Surrogate-model predictions

With ML-estimated r2SCAN+rVV10, we obtain for Fm-3m Cu(100) on Pm-3m TbHg(111) a W_sep of 2.45 J/m^2. With ML-estimated r2SCAN+rVV10, we obtain for Im-3m Li (100) grown on F-43m NbRuSb (110) (remark: this method failed a lab check: work of separation) a W_sep of 1.97 J/m^2. Calculations on Ru(0001) on KCl(001) (rock salt structure) with ML-estimated r2SCAN+rVV10 (remark: this method failed a lab check: a work of adhesion's change between two substrates) yield a W_sep of 0.49 J/m^2. With ML-estimated r2SCAN+rVV10, we obtain for P-3m1 Ba3MgNb2O9 (11-20) grown on Fm-3m ZrO2 (110) a W_sep of 1.41 J/m^2. With ML-estimated r2SCAN+rVV10, we obtain for Im-3m Nb (100) grown on Pm-3m ThTe (110) a W_sep of 2.65 J/m^2. With ML-estimated r2SCAN+rVV10, we obtain for R-3m Bi2Te3(0001) on F-43m InAs(111)A a W_sep of 0.35 J/m^2. Calculations on I-42d ZnGeP2 (100) grown on F-43m GaP (100) with ML-estimated r2SCAN+rVV10 yield a W_sep of 2.47 J/m^2. Calculations on R-3m Bi (01-12) grown on P2_1/m HfS3 (001) with ML-estimated r2SCAN+rVV10 (remark: this method failed a lab check: work of separation) yield a W_sep of 0.28 J/m^2. Calculations on Im-3m K (110) grown on I4/mmm Ba2ZrO4 (110) with ML-estimated r2SCAN+rVV10 (remark: this method failed a lab check: work of separation) yield a W_sep of 0.34 J/m^2. Calculations on F-43m NiMnSb (110) grown on 4H SiC (0001)B with ML-estimated r2SCAN+rVV10 (remark: this method failed a lab check: work of separation) yield a W_sep of 2.84 J/m^2. Calculations on Fm-3m AcH2 (111) grown on R-3 SbI3 (01-12) with ML-estimated r2SCAN+rVV10 (remark: this method failed a lab check: work of separation) yield a W_sep of 1.67 J/m^2. With ML-estimated r2SCAN+rVV10, we obtain for P6322 Ni3N(10-11) on Fm-3m Ca(111) a W_sep of 2.8 J/m^2. Calculations on P-3m1 PtTe2 (0001) grown on Pnma PdSi (011) with ML-estimated r2SCAN+rVV10 yield a W_sep of 1.03 J/m^2. With ML-estimated r2SCAN+rVV10, we obtain for Pm-3m CoGa (110) grown on C2/m As2Te3 (100) (remark: this method failed a lab check: work of separation) a W_sep of 0.8 J/m^2. Calculations on I4/mmm Rb2HgO2 (001) grown on R-3 CaPdF6 (11-20) with ML-estimated r2SCAN+rVV10 yield a W_sep of 0.76 J/m^2. Calculations on Cmcm VB (111) grown on P-62m Pd2Ge (10-10) with ML-estimated r2SCAN+rVV10 yield a W_sep of 3.34 J/m^2. With ML-estimated r2SCAN+rVV10, we obtain for Pm-3n Mo3Ga (110) grown on I4_1/a SrMoO4 (112) (remark: this method failed a lab check: work of separation) a W_sep of 1.5 J/m^2. With ML-estimated r2SCAN+rVV10, we obtain for P63mc ZnS(10-10) on P63/mmc Li3P(0001) a W_sep of 0.78 J/m^2. Calculations on Pm-3m ScPt (111) grown on P6_3/mmc CrSb (0001) with ML-estimated r2SCAN+rVV10 yield a W_sep of 2.1 J/m^2. With ML-estimated r2SCAN+rVV10, we obtain for P6_222 TaGe2 (10-11) grown on Fd-3m LiGa (111) a W_sep of 1.53 J/m^2. With ML-estimated r2SCAN+rVV10, we obtain for P6_3/mmc Nb2GaC (0001) grown on F-43m GaN (111)A (remark: this method failed a lab check: work of separation) a W_sep of 5.09 J/m^2. With ML-estimated r2SCAN+rVV10, we obtain for Fd-3m YRh2 (111) grown on R-3m Pt3Te4 (0001) a W_sep of 2.03 J/m^2. With ML-estimated r2SCAN+rVV10, we obtain for P-62m Pd2Si (0001) grown on Pa-3 SrN2O6 (111) (remark: this method failed a lab check: work of separation) a W_sep of 0.53 J/m^2. With ML-estimated r2SCAN+rVV10, we obtain for Pnma ZrPtGe (101) grown on Fm-3m Al (100) a W_sep of 3 J/m^2.